Machine-learning estimates, not calculations

According to ML-HSE06, a pair made of selenium incorporated on the silicon sublattice and arsenic incorporated on the silicon sublattice (Se_Si–As_Si) in 4H-silicon carbide has a pair binding energy for As_Si⁺ + Se_Si⁰ + e⁻ → (As_Si-Se_Si)⁰ (isolated defects minus complex) of 0.32 eV.
At the estimated HSE06 level, a pair made of an interstitial chromium atom and carbon incorporated on the oxygen sublattice (Crᵢ–C_O) in monoclinic zirconium oxide (remark: shallow levels aren't counted) shows a transition level ε(7+/6+) measured from the VBM of 2.01 eV.